formula & space group & system & functional & remark & result \\
\hline
Al2VFe & P4mm & - & ML-r2SCAN & - & ΔHf -0.19 eV per atom \\
monolayer MoSi2N4 on Al(111) & - & - & ML-r²SCAN+rVV10 & - & unrelaxed separation energy per unit area 0.32 J/m^2 \\
Cs2Na6As21HO & P21/m & - & ML-r2SCAN & - & shear modulus of elasticity 7.0 GPa \\
monolayer MoSSe (Se side down) on HfSiS & - & - & ML-r²SCAN+rVV10 with HSE06 band edges & this method failed a lab check & barrier height ΦBn 1.17 eV \\
KCl(001) covered by Fe(110) & - & - & ML-r²SCAN+rVV10 with HSE06 band edges & - & barrier height ΦBn 2.33 eV \\
Zn3Sn2P4Se & F222 & (103) surface & ML-r²SCAN+rVV10 & - & ionization potential (IP) 5.43 eV \\
bilayer CS & - & - & ML-r²SCAN+rVV10 & this method failed a lab check & work of separation 0.221 J/m^2 \\
amorphous Se80La20 oxide & - & - & ML-r2SCAN & a learned potential made the glass & static k value 10.7 \\
KH2AsS4 & Fdd2 & - & ML-r2SCAN & without LO-TO splitting & maximum zone-center phonon frequency (no LO-TO splitting) 1924 1/cm \\
La3Al2Zn3Ag6Ge & P1 & - & ML-r2SCAN & - & Drude plasma energy ħΩ_p 3.37 eV \\
amorphous Ta69Se31 oxide & - & - & ML-r²SCAN+rVV10 & a learned potential made the glass & formation energy -2.50 eV per atom \\
Ti2N deposited on 6H-SiC(0001) & - & - & ML-r²SCAN with HSE06 band edges & this method failed a lab check & barrier height ΦBn 1.07 eV \\
Lu2FeGa8 & P4/mmm & (001) surface & ML-r2SCAN & - & WF 4.07 eV \\
Pd5IrGa4 & P4/mmm & - & ML-r2SCAN & - & Drude plasma energy ħΩ_p 5.46 eV \\
Pm-3m SrMg(100) on Pnma AlO2H(100) & - & - & ML-r²SCAN+rVV10 with HSE06 band edges & this method failed a lab check & barrier height ΦBn 2.00 eV \\
AgGeF3 & P3m1 & - & ML-r²SCAN+U & without LO-TO splitting & maximum zone-center phonon frequency (no LO-TO splitting) 524 1/cm \\
ZnN2H4Se & P21 & - & ML-r²SCAN and r²SCAN+rVV10 & - & electronic contribution to the dielectric constant 3.69 \\
In in Ir at 450 K & - & - & ML-r2SCAN & - & GB segregation free energy -0.82 eV \\
Ga8Sn3Te17 & Pm & - & ML-r2SCAN & - & high-frequency dielectric constant ε∞ (r2SCAN) 10.6 \\
Ti (titanium) & P63/mmc & single aluminum impurity atom & ML-r2SCAN & - & E_sol relative to the pure solute element -1.01 eV \\
non-crystalline (TiO2)0.37(ZrO2)0.34(HfO2)0.29 & - & - & ML-r2SCAN & a learned potential made the glass & static k value 23.9 \\
MgHfBi & P4/nmm & - & ML-r2SCAN & - & shear modulus of elasticity 33.9 GPa \\
Ti15Ga4TcS38 & C2 & - & ML-r²SCAN+rVV10 & - & direction-averaged phonon thermal conductivity of the isotopically pure crystal at 300 K from the Boltzmann transport equation with r2SCAN 3.7 W/(m K) \\
CaTi4Mn8Sn & I4mm & (001) surface & ML-PBEsol & - & WF 2.89 eV \\